Approximate values: calculated results with some random noise added.

System: N on O's site next to Sn on Ga's site in InGaZnO4 (P2/m, an ordered alloy) (remark: the host may rearrange around N_O–Sn_Ga(+3); the host may rearrange around N_O(+2)); functional: approximate r2SCAN meta-GGA; binding energy (positive if they attract) (N_O(+2) + Sn_Ga(+1) → N_O–Sn_Ga(+3)): about -0.99 eV.
Based on approximate r2SCAN meta-GGA, the binding energy (positive if they attract) (Al_La(0) + O_i(-2) → Al_La–O_i(-2)) for the Al_La–O_i complex in hexagonal lanthanum(III) oxide (P-3m1) is estimated at 0.4 eV.
The entry for the Zn_Ga–V_Ga complex in zinc-blende gallium antimonide (F-43m) records the approximate HSE06 hybrid DFT binding energy (positive if they attract) (Zn_Ga(-1) + v_Ga(-3) → Zn_Ga–v_Ga(-4)) as -1.11 eV.
If approximate r2SCAN meta-GGA is used for the B_Ga–Cd_Ga complex in hexagonal gallium(III) nitride, the resulting binding energy (positive if they attract) (B_Ga(+1) + Cd_Ga(0) → B_Ga–Cd_Ga(+1)) is about 0.41 eV.
Using approximate r2SCAN meta-GGA, we find that the binding energy (positive if they attract) (N_O(-1) + Si_Ga(+1) → N_O–Si_Ga(0)) for the N_O–Si_Ga complex in monoclinic IGZO (P2/m, ordered alloy) is 0.75 eV.
In approximate PBE0, the binding energy (positive if they attract) (C_O(-2) + Li_i(+1) → C_O–Li_i(-1)) associated with the C_O–Li_i complex in quartz (silicon dioxide) (P3221) is about 3.12 eV.
Within approximate HSE06 hybrid DFT, the binding energy (positive if they attract) (Fermi level at mid-gap) for N on O's site next to a vacancy of Ga in beta-Ga2O3 (C2/m) (remark: N_O–v_Ga can rearrange into a lower defect; the host may rearrange around v_Ga(-2); v_Ga can rearrange into a lower defect) comes to about 3.25 eV.
The approximate HSE06 hybrid DFT value of the binding energy (positive if they attract) (Fermi level at mid-gap) for the Al_Sc–V_O complex in cubic scandium(III) oxide is 0.9 eV.
We report the approximate PBE0 binding energy (positive if they attract) (Be_Ga(-1) + N_O(+2) → Be_Ga–N_O(+1)) for the Be_Ga–N_O complex in β-gallia (C2/m) (remark: Be_Ga–N_O(+1) is lower with its parts further apart) as about 0.95 eV.
This section concerns the V_O–H_i complex in cubic scandium(III) oxide, whose binding energy (positive if they attract) (v_O(0) + H_i(-1) → v_O–H_i(-1)) in approximate r2SCAN meta-GGA is about 0.12 eV.
The predicted binding energy (positive if they attract) (Fermi level at the host's own trapped hole's level) for the W_Hf–H_i complex in m-hafnium dioxide, using approximate HSE06 hybrid DFT, is -0.73 eV.
In the case of the Mg_Al–Si_Al complex in alpha-aluminium oxide, the binding energy (positive if they attract) (Mg_Al(0) + Si_Al(+1) → Mg_Al–Si_Al(+1)) from approximate r2SCAN meta-GGA is about 0.1 eV.
The approximate HSE06 hybrid DFT binding energy (positive if they attract) (Fermi level at the valence band's top) for the Mo_W–V_Se complex in 2H-tungsten diselenide (P63/mmc) is about -0.2 eV.
Note on the Mg_Ga–Sn_Ga complex in monoclinic gallia: binding energy (positive if they attract) (Mg_Ga(0) + Sn_Ga(+1) → Mg_Ga–Sn_Ga(+1)) with approximate r2SCAN meta-GGA is about 0.81 eV.
Approximate PBE0 puts the binding energy (positive if they attract) (Ga_Zr(-1) + Hf_Zr(0) → Ga_Zr–Hf_Zr(-1)) for the Ga_Zr–Hf_Zr complex in m-zirconium oxide at 0.12 eV.
Applied to the Si_B–H_i complex in h-boron nitride (P63/mmc), approximate HSE06 hybrid DFT gives the binding energy (positive if they attract) (Si_B(+1) + H_i(+1) → Si_B–H_i(+2)) as -0.49 eV.
The table lists the approximate HSE06 hybrid DFT binding energy (positive if they attract) (C_O(+2) + N_O(-1) → C_O–N_O(+1)) for the C_O–N_O complex in monoclinic hafnium dioxide (P21/c) (remark: a level of C_O–N_O may be missing) as 2.6 eV.
In this work, the binding energy (positive if they attract) (Fermi level at mid-gap) for the F_O–N_O complex in rutile germanium oxide (P42/mnm) at the approximate HSE06 hybrid DFT level is 0.6 eV.
